Estimates for ideal, clean interfaces

Q: What does ML-predicted r2SCAN+rVV10 give for Re(0001) on top of YAlO3(001) (remark: this method failed a lab check: a work of adhesion's change between two substrates)?
A: The work of separation is 1.74 J/m2.

Q: What does ML-predicted r2SCAN+rVV10 give for Bi4Se3(0001)/Zr2Se(010)?
A: The work of separation is 2.24 J/m2.

Q: What does ML-predicted r2SCAN+rVV10 give for Pd4S(110)/Ti5Te4(110)?
A: The work of separation is 2.21 J/m2.

Task: estimate the ML-predicted r2SCAN+rVV10 result for Ca(111) on top of ZnGa2O4(001) (remark: this method failed a lab check: a work of adhesion's change between two substrates).
Answer: work of separation 1.9 J/m2

Q: What does ML-predicted r2SCAN+rVV10 give for P-3m1 TiTe2(0001) on Cmcm BaPdS2(010) (remark: this method failed a lab check: work of separation)?
A: The work of separation is 0.42 J/m2.

Q: What does ML-predicted r2SCAN+rVV10 give for tetragonal MoO2(001)/HoRh(110)?
A: The work of separation is 2.94 J/m2.

Q: What does ML-predicted r2SCAN+rVV10 give for hexagonal Si3N4(10-10)/CaSO4(001)?
A: The work of separation is 0.71 J/m2.

Q: What does ML-predicted r2SCAN+rVV10 give for Ta2Ni(211)/Nb5Te4(100)?
A: The work of separation is 1.94 J/m2.